# ML estimates for known or invented materials (not simulated directly)

[ML-r²SCAN+rVV10] BBi3Ga2Na6Se12 in Cm: density ρ = 5.06 g/cm³